{"compound": "CrVF8", "space_group": "P1", "method": "ML-r2SCAN and HSE06", "electronic permittivity": 2.71}
{"compound": "K3BSb2", "space_group": "C2/c", "system": "(11-1) surface, from the bulk band edges", "method": "ML-r2SCAN+rVV10", "ionization potential [eV]": 3.31}
{"compound": "MgS/ZnS0.3125Te0.6875 heterojunction, (001) orientation, at the in-plane lattice constant of MgS", "method": "ML-HSE06 + spin-orbit coupling", "remark": "this method failed a lab check", "electron barrier from the first layer into the second [eV]": -0.25}
{"compound": "TiGe2(111) on top of Ca2Al2O5(010)", "method": "ML-r2SCAN+rVV10 with HSE06 band edges", "remark": "this method failed a lab check", "electron barrier [eV]": 1.99}
{"compound": "SrScO(BO3)", "space_group": "Pc", "system": "(110)-oriented surface", "method": "ML-RPBE", "adsorption energy of H by RPBE [eV]": 1.17}
{"compound": "ThPa2C2O3", "space_group": "R3m", "system": "C_Th–Th_C double antisite, charge: 0", "method": "ML-DFT (r2SCAN)", "energy to exchange two nearby atoms [eV]": 9.63}
{"compound": "Be2CdGa6Se4S8", "space_group": "Pnma", "system": "(121) surface", "method": "ML-r2SCAN+U", "ionization potential [eV]": 6.20}
{"compound": "Mo4Se5", "space_group": "Pca2_1", "method": "ML-r2SCAN+rVV10", "energy of formation [eV per atom]": -0.55}
{"compound": "Fr3UF7", "space_group": "Cm", "method": "ML-r2SCAN+U", "remark": "without LO-TO splitting", "top optical phonon [cm⁻¹]": 460}
{"compound": "AuNi2Ge2", "space_group": "I4/mmm", "system": "(112) surface", "method": "ML-DFT (r2SCAN)", "work function [eV]": 4.79}
{"compound": "amorphous SiO2/HfO2 stack with an oxide layer whose cations are 75% tungsten and 25% thorium", "method": "ML-DFT (r2SCAN)", "remark": "a learned potential made the glass; this method failed a lab check; the HfO2 is largely crystalline", "threshold shift [V]": -0.235}
{"compound": "TeSe5", "space_group": "C2", "system": "N on Se's site, in the growth that favours it most", "method": "ML-r2SCAN+rVV10 with HSE06 band edges", "remark": "further charges may be stable", "formation energy with Fermi level in mid gap [eV]": 3.33}
{"compound": "K2BeSiSe2S2", "space_group": "P-1", "method": "ML-HSE06 with spin-orbit coupling where it matters, over all directions", "mean electron mass [electron masses]": 0.74}
{"compound": "ordered Mg0.5Cd0.5Te", "space_group": "P3m1", "system": "Ni_{Mg}", "method": "ML-r2SCAN+rVV10 with HSE06 band edges", "remark": "further charges may be stable", "transition level above valence band (0/-1) [eV]": 1.43}
{"compound": "V3WTi4(0001) surface", "space_group": "P-6m2", "method": "ML-DFT (r2SCAN)", "surface energy [J/m²]": 2.27}
{"compound": "GaP/Al0.3125Ga0.6875As0.25P0.75 heterojunction, (001) orientation, at the in-plane lattice constant of GaAs", "method": "ML-HSE06 + spin-orbit coupling", "remark": "this method failed a lab check", "electron barrier from the first layer into the second [eV]": 0.05}